fwiw the ML-estimated shear modulus of Ta3BiO9 [P21/m] is 81 gigapascals